ML-DFT (r2SCAN) gives B₁₅Nb₂₄Si₁₃Ti₄₈ amorphous alloy (remark: a learned potential made the glass) a density of 5.6 g cm⁻³.